Calculated results with some random noise added

IGZO in P2/m, iron diffusing interstitially, ordered crystalline, +3 charge state, unpaired electrons: 5 / approximate r2SCAN / energy barrier for migration along [0 1 0]: 1.22 eV
carbon in Fd-3m, indium diffusing interstitially, diamond-cubic, +1 charge state / approximate r2SCAN (remark: In r2SCAN a form with the displaced host atom further from the guest, or the host further rearranged, lies up to 0.6 eV below the lowest compact form; At the highest saddle the closed shell isn't the lowest electronic state; If the spin changes on the way, to 2 unpaired electrons, the barrier in r2SCAN could be as low as 4.68 eV; If the spin changes on the way, to 2 unpaired electrons, the barrier in HSE06 could be as low as 4.81 eV) / three-dimensional migration energy: 5.17 eV
monoclinic HfO2 in P21/c, Sc on Hf's site next to interstitial Li / approximate HSE06 / pairing energy for EF = Ev + Eg/2 (positive = bound): 0.63 eV
wurtzite beryllium oxide, hydrogen interstitial neighboring boron on the beryllium site / approximate HSE06 / pairing energy for B_Be^+1 + H_i^+1 → (B_Be-H_i)^+2 (positive = bound): -0.53 eV
c-indium oxide, zirconium on the indium site neighboring hafnium on the indium site / approximate HSE06 / pairing energy for neutral pair from neutral constituents (positive = bound): -0.51 eV
m-zirconia, yttrium on the zirconium site neighboring tantalum on the zirconium site / approximate HSE06 / pairing energy for EF = Ev + Eg/2 (positive = bound): -0.07 eV
α-quartz SiO2 in P3221, P on Si's site next to interstitial O / approximate HSE06 (remark: the host may rearrange around P_Si–O_i(-3); P_Si–O_i(-3) may not be converged; at or just beyond a band edge in HSE06) / Ec − ε(-1/-3): 0 eV
wurtzite GaN in P63mc, Mg on Ga's site next to a vacancy of N / approximate HSE06 / pairing energy for Mg_Ga^-1 + V_N^+3 → (Mg_Ga-V_N)^+2 (positive = bound): 1.54 eV
calcium fluoride in Fm-3m, antimony diffusing interstitially, fluorite-type, +3 charge state / approximate HSE06 (remark: 4 of the search's elastic bands or relaxations gave no result, which could hide a lower path; r2SCAN's barrier changed by -0.60 eV from the smaller supercell to the larger, so it may not be converged in the cell's size) / three-dimensional migration energy: 2.12 eV
diamond cubic Si in Fd-3m, B on Si's site next to Ga on Si's site / approximate HSE06 / ε(0/-1) − Ev: 0.46 eV
InP in F-43m, Ru migration by the interstitial mechanism, zinc-blende, charge 0, unpaired electrons: 2 / approximate r2SCAN / three-dimensional migration energy: 0.09 eV
2H-aluminum nitride, oxygen on the nitrogen site neighboring magnesium on the aluminum site / approximate HSE06 / pairing energy for Mg_Al^0 + O_N^+1 → (Mg_Al-O_N)^+1 (positive = bound): 0.87 eV
diamond-cubic Ge in Fd-3m, In on Ge's site next to interstitial O / approximate HSE06 / pairing energy for In_Ge^-1 + O_i^0 → (In_Ge-O_i)^-1 (positive = bound): -0.32 eV
zinc-blende gallium arsenide, indium on the gallium site neighboring beryllium on the gallium site / approximate HSE06 / pairing energy for Be_Ga^-1 + In_Ga^0 → (Be_Ga-In_Ga)^-1 (positive = bound): 0.34 eV
HfSiO4 in I41/amd, P on Si's site next to a vacancy of O / approximate HSE06 / pairing energy for P_Si^-1 + V_O^0 → (P_Si-V_O)^-1 (positive = bound): 1.16 eV
yttrium oxide in Ia-3, tantalum diffusing interstitially, bixbyite, +5 charge state / approximate r2SCAN (remark: r2SCAN's barrier changed by -0.42 eV from the smaller supercell to the larger, so it may not be converged in the cell's size; In r2SCAN a form with the displaced host atom further from the guest, or the host further rearranged, lies up to 0.8 eV below the lowest compact form) / three-dimensional migration energy: 1.83 eV
4H-silicon carbide, phosphorus on the carbon site neighboring beryllium on the silicon site / approximate HSE06 / pairing energy for Be_Si^-1 + P_C^+1 → (Be_Si-P_C)^0 (positive = bound): 1.52 eV
alpha-alumina, magnesium on the aluminum site neighboring hafnium on the aluminum site / approximate HSE06 / pairing energy for Hf_Al^+1 + Mg_Al^0 → (Hf_Al-Mg_Al)^+1 (positive = bound): 0.49 eV
zinc selenide in F-43m, zirconium diffusing interstitially, zinc-blende, +1 charge state, unpaired electrons: 3 / approximate r2SCAN (remark: The search reached its limit of time before it had tried every likely hop, so a lower path is likelier than usual; If the spin changes on the way, to 1 unpaired electrons, the barrier in r2SCAN could be as low as 0.78 eV) / three-dimensional migration energy: 1.58 eV
lanthanum oxide in P-3m1, aluminum diffusing interstitially, hexagonal, +3 charge state / approximate r2SCAN (remark: The lowest form distorts the whole of the smaller supercell, so paths through it had only the larger one's lighter search; The lowest form's or the saddle's largest moves, in the smaller cell and then in HSE06, add up to over 0.8 Å, so HSE06's value is less sure) / migration barrier within the (0 0 1) plane: 1.55 eV
B1 magnesium oxide, magnesium vacancy neighboring boron on the magnesium site / approximate HSE06 / pairing energy for B_Mg^+1 + V_Mg^0 → (B_Mg-V_Mg)^+1 (positive = bound): 0.85 eV
TiO2 in I41/amd, Co migration by the interstitial mechanism, anatase, charge +3, unpaired electrons: 2 / approximate r2SCAN / three-dimensional migration energy: 0.9 eV
cubic Sc2O3 in Ia-3, Mg on Sc's site next to N on O's site / approximate HSE06 / pairing energy for Mg_Sc^-1 + N_O^-1 → (Mg_Sc-N_O)^-2 (positive = bound): -0.87 eV
HZO in Pc, tungsten on the hafnium site neighboring magnesium on the hafnium site, alloy in an ordered configuration / approximate HSE06 (remark: the host may rearrange around Mg_Hf–W_Hf(+2)) / ε(+2/+1) − Ev: 0.79 eV
β-gallium oxide, zirconium on the gallium site neighboring tin on the gallium site / approximate HSE06 / pairing energy for neutral pair from neutral constituents (positive = bound): -0.45 eV
GaInAs2 in P-4m2, migration of the N_As–V_As pair, ordered zinc-blende, +1 charge state / approximate HSE06 / energy barrier for migration along [1 0 0]: 2.92 eV
rhombohedral perovskite lanthanum aluminate, nitrogen on the oxygen site neighboring hafnium on the aluminum site / approximate HSE06 / pairing energy for Hf_Al^+1 + N_O^+1 → (Hf_Al-N_O)^+2 (positive = bound): -0.03 eV